Estimates, from a fitted model

Columns: ML-estimated zero-frequency dielectric constant; ML-estimated volume per atom [Å³]; ML-estimated band gap energy [electronvolts]; ML-estimated characteristic Debye temperature [K]; ML-estimated thermal conductivity [W/(m K)]
Mn₃Sn₂Se₆O₁₉ is 9.5 14.18 3.52 310 2.00
Ba2Y0.6Dy0.4NbCe0.018O6.04 is 42.5 15.10 3.81 440 2.30
AgNbSrO₄ is 25.1 14.35 3.16 333 1.34
Ca2Zn0.08Co0.92Si2O7 is 11.0 12.84 4.43 479 2.28
Mg₀.₅Fe₀.₅O is 12.6 9.91 2.69 622 8.0
CeGaWO₆ is 24.2 12.61 2.60 398 2.97
Ba₂CaB₁.₈Tl₀.₂O₆ is 12.3 14.08 4.40 359 1.97
LuIn₂O₄ is 12.2 13.52 3.23 384 6.9
CoCuSe₂ is 15.4 18.11 0.29 251 5.5
HoNbO₆Ti is 25.6 11.91 3.66 481 2.14
HfCoO3 is 17.8 11.16 3.08 447 4.28
RbV₃Ni₃O₁₁ is 8.2 12.54 1.94 454 3.10
Mn₂.₇Cu₀.₃As₂O₈ is 9.4 12.75 2.77 397 3.48
AuI₃ is 8.3 37.5 1.00 104 0.71
Na₃Y₂V₃O₁₂ is 9.7 13.89 3.32 424 3.58
tetragonal Ca₃Dy₂TeO₅ (P4/mmm, #123) is 17.6 17.27 3.31 336 2.31
Nb₄TlReO₁₄ is 57 14.18 2.64 344 1.47
Nd₂Be₂GeO₇ is 12.2 11.68 5.54 527 3.51
Mg₃WN₄ is 9.6 12.80 3.49 514 11.3
Bi₂Pd₃TeO₈ is 15.7 14.57 1.66 248 1.92
EuZnMo2O8 is 9.6 14.74 2.93 330 2.53
Sr2EuTaO6 is 28.7 14.38 3.60 386 2.79
Sb₂Te₅ is 94 32.9 0.48 152 1.10
SrTi(GeO3)3 is 12.6 13.48 3.88 454 1.99